# Surrogate-model predictions for known or invented materials

rhombohedral Ti$_{4}$V$_{6}$Co$_{2}$GePt$_{2}$ (space group R$\bar{3}$m)
functional: ML-DFT (r2SCAN)
T$_{MFA}$: 205 K

monoclinic Eu$_{2}$Sc$_{3}$TiO$_{12}$ (space group Cm)
functional: ML-DFT (r2SCAN)
net magnetization: 0.444 T

PdTiO4 (space group I41md)
functional: ML-DFT (r2SCAN)
maximum longitudinal piezoelectric stress coefficient: 0.50 C/m²

rhombohedral Y$_{6}$WO$_{12}$ (space group R$\bar{3}$), Nb$_{\mathrm{W}}$, at the defect's most favorable μ limit
functional: ML-r²SCAN with HSE06 band edges
remark: further charges may be stable
energy of formation for net charge 0 with the electron chemical potential at the VBM: 1.51 eV